* thorium molybdate (ThMo₂O₈) (#60), interstitial O, under the most favorable growth conditions for the defect: ML-r²SCAN with HSE06 band edges (remark: further charges may be stable) formation energy with Fermi level in mid gap 2.28 eV
* AlGeTaO₆ (#60), antisite Al on the Ge sublattice, under the most favorable growth conditions for the defect: ML-r²SCAN with HSE06 band edges (remark: further charges may be stable) formation energy with Fermi level in mid gap 0.00 eV
* zinc monoxide (ZnO) (#225), F interstitial: an ML model of the study of a defect (r²SCAN, against HSE06's band edges) (remark: further charges may be stable) defect's formation energy in mid-gap, under the growth that favours it 3.14 eV
* NaRhO2 (R-3m), interstitial H: an ML model of the study of a defect (r²SCAN, against HSE06's band edges) (remark: further charges may be stable) defect's formation energy in mid-gap, under the growth that favours it 2.21 eV
* Sr3PdAs2 (Pnma), interstitial Mg: an ML model of the study of a defect (r²SCAN+rVV10, against HSE06's band edges) (remark: further charges may be stable) defect's formation energy in mid-gap, under the growth that favours it 2.50 eV
* K2NaTa5O14 (Cmcm), Ta on K's site, in the growth that favours it most: ML-r²SCAN with HSE06 band edges (remark: further charges may be stable) formation energy with Fermi level in mid gap -1.98 eV
* Hf₂Zn₂As₃P (#5), vacant Hf site, under the most favorable growth conditions for the defect: ML-r²SCAN with HSE06 band edges (remark: further charges may be stable) formation energy with Fermi level in mid gap 2.57 eV
* CuYS₂ (#62), Tm substitutional on Y, under the most favorable growth conditions for the defect: ML-r²SCAN with HSE06 band edges (remark: further charges may be stable) formation energy with Fermi level in mid gap 0.09 eV